Predictions of a model fitted to DFT.

ML-r2SCAN+rVV10 gives hexagonal Pt2B(0001) with a hexagonal Ta5N6(10-12) overlayer a work function difference (film minus the substrate) of -1.75 eV.
ML-r2SCAN+rVV10 gives P63/mmc Er(0001) on Fm-3m TaC(100) a work function difference (film minus the substrate) of -0.17 eV.
ML-r2SCAN+rVV10 predicts that tetragonal TiAlN2(001) [rock salt (100)] with a tetragonal TiAl3(001) overlayer has a work function difference (film minus the substrate) of 2.67 eV.
ML-r2SCAN+rVV10 predicts that hexagonal WC(10-10) with a hexagonal MoP(10-10) overlayer has a work function difference (film minus the substrate) of -0.06 eV.
ML-r2SCAN+rVV10 gives body-centered cubic Mo(110) with a cubic Ca(100) overlayer a work function difference (film minus the substrate) of -1.86 eV.
ML-r2SCAN+rVV10 gives R-3m Y2C(10-14) on P63/mcm Zr5Ge3(10-10) a work function difference (film minus the substrate) of -0.84 eV.
ML-r2SCAN+rVV10 gives Fm-3m NiSi2(110) on P42/mnm RuO2(110) a work function difference (film minus the substrate) of -0.80 eV.
ML-r2SCAN+rVV10 gives tetragonal Pt2Si(100) with a cubic Yb(100) overlayer a work function difference (film minus the substrate) of -2.65 eV.
ML-r2SCAN+rVV10 gives Chevrel-phase Mo3Te4(01-12) with a L12-ordered CuAu3(100) overlayer a work function difference (film minus the substrate) of -0.23 eV.
ML-r2SCAN+rVV10 predicts that face-centered cubic Al(111) with a cubic Ca(111) overlayer has a work function difference (film minus the substrate) of -0.96 eV.
ML-r2SCAN+rVV10 predicts that body-centered cubic W(100) with a body-centered cubic Li(100) overlayer has a work function difference (film minus the substrate) of -1.39 eV.
ML-r2SCAN+rVV10 gives monoclinic ZrTe3(001) with a rutile-type RuO2(100) overlayer a work function difference (film minus the substrate) of 0.94 eV.
ML-r2SCAN+rVV10 gives tetragonal TaO2(100) with a cubic NbO(100) overlayer a work function difference (film minus the substrate) of -1.30 eV.
ML-r2SCAN+rVV10 gives α-Co2Si(100) with a monoclinic Co2Al9(001) overlayer a work function difference (film minus the substrate) of 0.14 eV.
ML-r2SCAN+rVV10 gives cubic HfB12(111) with a face-centered cubic Al(111) overlayer a work function difference (film minus the substrate) of -1.87 eV.
ML-r2SCAN+rVV10 gives cubic ScPd3(100) with a cubic V3Si(110) overlayer a work function difference (film minus the substrate) of -0.81 eV.